NaZn2S2O7H in Pnma, No. 62 was studied in ML-r²SCAN, where its hole effective mass along c equals 6 mₑ. MgBa2Ge2O7 in P-42_1m, No. 113 was studied in ML-r²SCAN, where its hole effective mass along c equals 7 mₑ. GaCa3As3 in Pnma, No. 62 was studied in ML-r²SCAN, where its hole effective mass along c equals 0.8 mₑ. YCN2F in Cmcm, No. 63 was studied in ML-r²SCAN, where its hole effective mass along c equals 0.7 mₑ.